Learned estimates of DFT results for known or invented materials (not calculations).

According to ML-DFT-r2SCAN, glassy silicon tantalum magnesium oxynitride (Si0.51Ta0.32Mg0.17O0.995N0.663) (remark: a learned potential made the glass) has a per-atom formation energy of -2.1 eV atom⁻¹. At the ML-r2SCAN+rVV10 with HSE06 band edges level, tetragonal AlInAs2(100) [zincblende (110)] deposited on cubic antiperovskite Ca3PN(110) shows an Ev(AlInAs2) - Ev(Ca3PN) of -0.7 eV. At the ML-DFT-r2SCAN level, Ag2SiTe2Se (Cmc21) shows a Tr(κL)/3 of the isotopically pure material at room temperature (BTE, r2SCAN functional) of 0.5 W m-1 K-1. According to ML-r2SCAN+rVV10 with HSE06 band edges, single-layer WSe2 in contact with NbSe2 (remark: this method failed a lab check) has an electron injection barrier of 1.8 eV. According to ML-r2SCAN+rVV10 with HSE06 band edges, monoclinic YTaO4(010) deposited on cubic Cs2PtCl6(111) has an Ev(YTaO4) - Ev(Cs2PtCl6) of -0.6 eV. At the ML-DFT-r2SCAN level, Hf2GaSbP4Ir2Pd2 (P21/c, no. 14) shows a modulus of rigidity (G) of 65 GPa. At the ML-DFT-r2SCAN level, the (11-20) facet of Ga2Ag2Te3S (R3c, no. 161) shows a DFT-r2SCAN adsorption energy of atomic oxygen of 1.2 eV. According to ML-r2SCAN+rVV10, the perovskite YScO3(001)/tetragonal CuGaSe2(110) interface (remark: this method failed a lab check) has a W_sep of 1.3 J/m2. According to ML-DFT-r2SCAN, the (22-1) facet of TiAl6InAg8F32 (P-1, no. 2) has a specific surface energy of 0.5 J/m2. According to ML-r2SCAN+rVV10 with HSE06 band edges, a native Te interstitial in Cd4CaTe5 (I-4m2, no. 119) (remark: further charges may be stable) has an E(1+/0) - E_VBM of 0.4 eV. At the ML-DFT-r2SCAN level, the (210) surface of CaTiN2 (Pna21) shows a specific surface energy of 1.6 J/m2. According to ML-r2SCAN+rVV10, glassy As0.6Te0.21Ge0.19 (remark: a learned potential made the glass) has a gravimetric density of 5.1 g/cm^3.